Estimated by a model fitted to DFT

{"compound": "SiC", "space_group": "F4̄3m, No. 216", "system": "diffusion of C-site In via C vacancies, 3C, q = -2", "method": "ML-r²SCAN", "migration barrier [eV]": 5.16}